| crystal | method | remark | Young's modulus (Y) [GPa] |
|---|---|---|---|
| amorphous TaLuOxNy (Ta:Lu = 65:35, O:N = 50:50) | ML-r2SCAN+rVV10 | a learned potential made the glass | 134 |
| amorphous Cu33Ni44Al23 | ML-r²SCAN | a learned potential made the glass; the modulus is about 15% above a fully relaxed glass's | 111 |
| amorphous Zn₀.₅₆In₀.₃₂Bi₀.₁₂O₁.₂₂ | ML-r2SCAN+rVV10 | a learned potential made the glass | 86 |
| amorphous As₁₃Si₁₃Te₇₄ | ML-r2SCAN+rVV10 | a learned potential made the glass | 17.9 |
| amorphous As₄₄Sb₂₀Sn₇Te₂₉ | ML-r2SCAN+rVV10 | a learned potential made the glass | 26.9 |
| amorphous B₁₃Co₅₈Hf₁₄Zr₁₅ | ML-r²SCAN | a learned potential made the glass; the modulus is about 15% above a fully relaxed glass's | 136 |
| amorphous La71Si18Ta11 oxide | ML-r2SCAN+rVV10 | a learned potential made the glass | 81 |
| amorphous Fe35N27Ga14Ta24 | ML-r²SCAN | a learned potential made the glass; the modulus is about 15% above a fully relaxed glass's | 146 |